Output of a DFT surrogate for real and hypothetical materials (not first-principles results)

At the ML-r2SCAN meta-GGA level, trigonal Pt7Pd16Cu28Zn4Li [No. 164] shows a formation energy of -0.20 eV/atom. According to ML-rev-vdW-DF2, orthorhombic Ga2La2Si [No. 63] has a formation energy of -0.74 eV/atom.